Properties predicted by machine learning for known or invented materials (not simulated directly).

ML-r2SCAN run on MnNb6AlGa in C2/m finished: plasma energy = 2.68 eV